A fitted model's guesses for materials that may not exist (not simulated directly).

* Sc4GeS3 (Pmmm): ML-rev-vdW-DF2 density of states at the Fermi energy 0.388 per eV per atom
* Ba8B2Si (C2/m): ML-r2SCAN meta-GGA density of states at the Fermi energy 0.582 per eV per atom
* Mg5ZrPd6 (Immm): ML-r2SCAN meta-GGA density of states at the Fermi energy 0.419 per eV per atom
* La5ZnCdSn2Sb6 (Cccm): ML-r²SCAN+rVV10 density of states at the Fermi energy 0.300 per eV per atom
* Ni6Rh (I4/mmm): ML-r2SCAN meta-GGA density of states at the Fermi energy 1.13 per eV per atom
* Dy2GeS (P4/mmm): ML-r2SCAN meta-GGA density of states at the Fermi energy 0.166 per eV per atom
* Mn23TcB6Mo4WC6 (P4/mmm): ML-r2SCAN meta-GGA density of states at the Fermi energy 0.496 per eV per atom
* TiZn5 (Cmmm): ML-r2SCAN meta-GGA density of states at the Fermi energy 0.394 per eV per atom